Machine-learning estimates, not calculations

{"compound": "anatase TiO2", "system": "boron on the titanium site paired with substitutional carbon on the titanium sublattice", "method": "estimated HSE06", "stabilization energy of the pair in B_Ti(0) + C_Ti(0) → B_Ti–C_Ti(0) [eV]": 0.63}